Machine-learning estimates, not calculations

| Crystal | Functional | Remark | Result |
|---|---|---|---|
| interface between Pd(111) and anti-CdI2-structured Ta2C(01−11) | ML-estimated r²SCAN+rVV10 | this method has passed no lab check, and failed one on pairs that react | interfacial cleavage energy 4.3 J/m2 |
| bcc Mo(110)/δ-Ni2Si(101) stack | ML-estimated r²SCAN+rVV10 | - | work of separation (WoS) 4.6 J/m2 |
| Cmcm NiB(010) on P-3m1 Mg3Sb2(10-11) | ML-estimated r²SCAN+rVV10 | this method failed a lab check: work of separation | work of separation (WoS) 1.1 J/m2 |
| hexagonal NiSb(10-10)/tetragonal WSi2(001) stack | ML-estimated r²SCAN+rVV10 | - | work of separation (WoS) 1.6 J/m2 |
| η′-Cu6Sn5(001)/tetragonal Pd4Se(110) stack | ML-estimated r²SCAN+rVV10 | - | work of separation (WoS) 3.2 J/m2 |
| cubic ScAl3(111)/cubic Pd3Sn(111) stack | ML-estimated r²SCAN+rVV10 | - | work of separation (WoS) 3.3 J/m2 |
| cubic TiIr3(110)/B2 ErMg(100) stack | ML-estimated r²SCAN+rVV10 | - | work of separation (WoS) 4.8 J/m2 |
| orthorhombic ScSi(010)/tetragonal CoSn2(110) stack | ML-estimated r²SCAN+rVV10 | - | work of separation (WoS) 1.9 J/m2 |